ML-r2SCAN gives BaRh3Cu2 (P6/mmm, hexagonal) a ΔE_f of -0.05 eV per atom.
ML-r2SCAN gives monoclinic monocalcium gallate a ΔE_f of -2.46 eV per atom.
ML-r2SCAN gives CrZn2Ga2 (P-1, triclinic) a ΔE_f of -0.01 eV per atom.
ML-r2SCAN predicts that Co3Al22 (C2/m) has a ΔE_f of -0.15 eV per atom.
ML-r2SCAN predicts that CuTi35N36 (P4/mmm, tetragonal) has a ΔE_f of -1.88 eV per atom.
ML-r²SCAN+rVV10 predicts that MgPd3In4 (Im-3m, cubic) has a ΔE_f of -0.46 eV per atom.
ML-r2SCAN gives Eu2Ru5Zn4 (Fmmm) a ΔE_f of -0.12 eV per atom.
ML-rev-vdW-DF2 gives GaS2 (P21/c, monoclinic) a ΔE_f of -0.47 eV per atom.